To the reader: each result here is what a machine-learned model estimates the named functional would give, not a calculation or measurement. Some random noise has been added.

Checked the surrogate hybrid DFT (HSE06) binding energy (positive if they attract) (between neutral defects) for a manganese–cobalt defect pair (Mn_Ge–Co_i) in germanium (Ge) and got about 1.7 eV.
Next is the C(i)–C(i) center in monoclinic zirconia (P2_1/c, No. 14), where surrogate hybrid DFT (HSE06) puts the pair binding energy (isolated defects minus complex) for neutral defects at 1.4 eV.
Method: surrogate r²SCAN+rVV10; property: work of separation (relaxed separated slabs minus the joined interface, per unit area, with the impurity on its preferred side); structure: the tungsten(110)/platinum silicide (111) (MnP type) stack with 2.3 phosphorus atoms per square nanometre between the layers (remark: this method has passed no lab check, and failed one on pairs that react); value: 3.1 J/m².
For Bi<sub>La</sub>–Cu<sub>i</sub> in A-lanthanum oxide, surrogate hybrid DFT (HSE06) gives the binding energy E<sub>b</sub> (neutral defects, positive if bound) as 1.2 eV.
Estimated relaxed adhesion energy (work per area to split the interface, minimized over which surface keeps the impurity) for the niobium(110)-on-lithium tantalate (10$\bar{1}$0) (lithium niobate type) interface carrying 3.6 atoms of carbon per square nanometre (remark: this method failed a lab check: a work of adhesion's change between two substrates) (surrogate r²SCAN+rVV10): 1.6 J/m².
